monolayer h-BN on TiC(100) by ML-r2SCAN+rVV10 -> work per unit area to rigidly separate the interface 0.4 J m⁻²
1L MoSSe (Se side down)/Ta₂Se by ML-r2SCAN+rVV10 -> work per unit area to rigidly separate the interface 0.3 J m⁻²
monolayer BiOI on NiSi2(110) by ML-r2SCAN+rVV10 -> work per unit area to rigidly separate the interface 0.3 J m⁻²
monolayer phosphorene on Ir(111) by ML-r2SCAN+rVV10 -> work per unit area to rigidly separate the interface 3.4 J m⁻²
1L ZrS₃/Au(100) by ML-r2SCAN+rVV10 -> work per unit area to rigidly separate the interface 0.6 J m⁻²
1L arsenene/Pd(110) by ML-r2SCAN+rVV10 -> work per unit area to rigidly separate the interface 2.6 J m⁻²
monolayer MoSe2 on PtTe2 by ML-r2SCAN+rVV10 -> work per unit area to rigidly separate the interface 0.3 J m⁻²
1L WSe₂/Fe(100) by ML-r2SCAN+rVV10 -> work per unit area to rigidly separate the interface 1.0 J m⁻²